Neural-network predictions for known or invented materials:

With ML-r2SCAN meta-GGA, we obtain for a (021)-oriented surface of CaRu2Al10 [Cmcm] a surface formation energy of 1.44 J/m^2.